Surrogate-model predictions for real and hypothetical materials (not calculations):

Task: estimate the ML-r2SCAN+rVV10 result for a neutral In-site vacancy (VIn) in In14Cd3Zn2Te11 [P-43m] (at the In-rich extreme).
Answer: formation energy 0.2 eV

Task: estimate the ML-r2SCAN meta-GGA result for a neutral Mn-site vacancy (VMn) in Nb4MnS8 [P63/mmc] (at the Mn-rich extreme).
Answer: formation energy 2.2 eV

Task: estimate the ML-r2SCAN meta-GGA result for a neutral Ba-site vacancy (VBa) in Ba2P2PtO [P213] (at the Ba-rich extreme).
Answer: formation energy 4.6 eV

Q: What does ML-r2SCAN meta-GGA give for a neutral Zr-site vacancy (VZr) in Pt2Zr4W3 [C2/m] (at the Zr-rich extreme)?
A: The formation energy is 3.2 eV.

Task: estimate the ML-r2SCAN+rVV10 result for a neutral O-site vacancy (VO) in C4H10N4O2 [C2/c] (at the O-rich extreme).
Answer: formation energy 3.3 eV

Task: estimate the ML-r2SCAN meta-GGA result for a neutral O-site vacancy (VO) in IrZrCa6O9 [P2] (at the O-rich extreme).
Answer: formation energy 4.9 eV

Task: estimate the ML-r2SCAN+rVV10 result for a neutral Sb-site vacancy (VSb) in GaLaCa3Sb4 [Cc] (at the Sb-rich extreme).
Answer: formation energy 2.3 eV

Q: What does ML-r2SCAN meta-GGA give for a neutral Pd-site vacancy (VPd) in Bi3Pd5 [Cmcm] (at the Pd-rich extreme)?
A: The formation energy is 0.2 eV.

Task: estimate the ML-r2SCAN meta-GGA result for a neutral Sb-site vacancy (VSb) in AgSbF6 [P42/mcm] (at the Sb-rich extreme).
Answer: formation energy 11.9 eV

Q: What does ML-r2SCAN meta-GGA give for a neutral Bi vacancy in K4Pd2BiP [Amm2] (Bi-rich)?
A: The formation energy is 2.4 eV.

Task: estimate the ML-r2SCAN meta-GGA result for a neutral O-site vacancy (VO) in La4CaSi3O13 [P63] (at the O-rich extreme).
Answer: formation energy 6.0 eV

Q: What does ML-r2SCAN meta-GGA give for a neutral Al-site vacancy (v_Al) in AlV2C [P63/mmc] (at the Al-rich extreme)?
A: The formation energy is 3.2 eV.

Task: estimate the ML-r2SCAN meta-GGA result for a neutral O-site vacancy (VO) in Sn2K2O3 [I213] (at the O-rich extreme).
Answer: formation energy 4.3 eV

Task: estimate the ML-r2SCAN meta-GGA result for a neutral Se-site vacancy (VSe) in PdSr5Se4 [C2/m] (at the Se-rich extreme).
Answer: formation energy 4.7 eV

Task: estimate the ML-r2SCAN meta-GGA result for a neutral Cr vacancy in Cr3Sn7 [Im-3m] (Cr-rich).
Answer: formation energy 0.4 eV

Q: What does ML-r2SCAN meta-GGA give for a neutral Pt-site vacancy (v_Pt) in Pt6Pd5V [Cmmm] (at the Pt-rich extreme)?
A: The formation energy is 1.3 eV.

Task: estimate the ML-r2SCAN meta-GGA result for a neutral V vacancy in Bi25VO40 [C2] (V-rich).
Answer: formation energy 11.0 eV

Task: estimate the ML-r2SCAN+rVV10 result for a neutral Y-site vacancy (VY) in BiY3O6 [Ibca] (at the Y-rich extreme).
Answer: formation energy 10.8 eV

Task: estimate the ML-r2SCAN+rVV10 result for a neutral P-site vacancy (VP) in GaZn2Np2BaP3 [P4/mbm] (at the P-rich extreme).
Answer: formation energy 3.1 eV

Q: What does ML-HSE06+D3 give for a neutral O-site vacancy (VO) in UO3 [P21/m] (at the O-rich extreme)?
A: The formation energy is 3.0 eV.

Task: estimate the ML-r2SCAN meta-GGA result for a neutral Cu-site vacancy (VCu) in Cu5Pt5La2 [Pmmm] (at the Cu-rich extreme).
Answer: formation energy 1.0 eV

Task: estimate the ML-r2SCAN meta-GGA result for a neutral F-site vacancy (VF) in YF3 [Pm-3m] (at the F-rich extreme).
Answer: formation energy 6.9 eV

Q: What does ML-r2SCAN meta-GGA give for a neutral O vacancy in TiSn9O20 [C2/m] (O-rich)?
A: The formation energy is 4.3 eV.

Task: estimate the ML-r2SCAN+rVV10 result for a neutral Se vacancy in La4SiP2Se [P2/m] (Se-rich).
Answer: formation energy 5.0 eV

Q: What does ML-r2SCAN meta-GGA give for a neutral V vacancy in Mn2Al2V13Zn5 [P213] (V-rich)?
A: The formation energy is 1.4 eV.

Task: estimate the ML-r2SCAN meta-GGA result for a neutral Cu-site vacancy (VCu) in TaCu3O3S [R3m] (at the Cu-rich extreme).
Answer: formation energy 0.0 eV

Q: What does ML-r2SCAN meta-GGA give for a neutral Au vacancy in SrScAuGa3 [Fmmm] (Au-rich)?
A: The formation energy is 2.1 eV.

Q: What does ML-r2SCAN meta-GGA give for a neutral O-site vacancy (v_O) in V2SiO5 [P-1] (at the O-rich extreme)?
A: The formation energy is 5.6 eV.

Task: estimate the ML-r2SCAN meta-GGA result for a neutral Ni vacancy in Ni2Bi3 [P-3m1] (Ni-rich).
Answer: formation energy 0.1 eV

Task: estimate the ML-r2SCAN+rVV10 result for a neutral Br-site vacancy (VBr) in Au3Cs3Br8 [C2/c] (at the Br-rich extreme).
Answer: formation energy 1.2 eV

Task: estimate the ML-r2SCAN meta-GGA result for a neutral Pt vacancy in Pt2Sn [Pnma] (Pt-rich).
Answer: formation energy 0.2 eV

Q: What does ML-r2SCAN meta-GGA give for a neutral As-site vacancy (VAs) in YErSm2As4 [P2/m] (at the As-rich extreme)?
A: The formation energy is 3.4 eV.